Output of a DFT surrogate for possibly hypothetical materials (not first-principles results).

We ran ML-r2SCAN+rVV10 on amorphous Zn0.52In0.26Hf0.17Sn0.05O1.35 (remark: a learned potential made the glass) and found that its mass density ρm is 6.87 g/cm3.
We ran ML-r²SCAN on MgZnAl4O8 (magnesium zinc aluminum oxide) (F-43m) and found that its hole effective mass is 2.94 m₀.
We ran ML-r2SCAN+U on SrNb3V2FeSn2O18 (P-1) (at 300 K) and found that its isotopically pure lattice thermal conductivity is 3.01 W/m-K.
When Al0.75Ga0.25Sb/Hg0.125Zn0.875Se0.1875Te0.8125 on InP(001) is calculated with ML-HSE06 + spin-orbit coupling (remark: this method failed a lab check), the conduction band discontinuity ΔEc (positive if higher in the second layer) is -0.05 eV.
We ran ML-r²SCAN on Lu7BN8 (Cm) and found that its αV/3 at 300 K is 8.1 ×10⁻⁶ K⁻¹.
We ran ML-r2SCAN+rVV10 on amorphous Si80Ca20 oxide (remark: a learned potential made the glass) and found that its Young's modulus (Y) is 65 GPa.
We ran ML-r²SCAN on SrNiO2 (R-3m) (at 300 K) and found that its isotopically pure lattice thermal conductivity is 7.7 W/m-K.
We ran ML-r2SCAN+U on K2ZnMn3O8 (potassium zinc manganese oxide) (P2_13) and found that its shear modulus is 51 GPa.
We ran ML-r²SCAN on a NbSn2/AlGaSb2(001) stack and found that its interfacial energy is 0.88 J m-2.
When the (0001) surface plane of Li2Ti2VN5 (lithium titanium vanadium nitride) (P-3m1) is calculated with ML-r²SCAN, the work function Φ is 2.55 eV.
We ran ML-r²SCAN on the (010) surface plane of Tc2Si (technetium silicide) (Pnma) and found that its work function Φ is 4.71 eV.
We ran ML-r²SCAN on Sn and Mg on each other's sites in Mg56InCo4Sn3 (I4mm) (charge: 0) and found that its ΔE for site exchange of a nearby atom pair is 0.01 eV.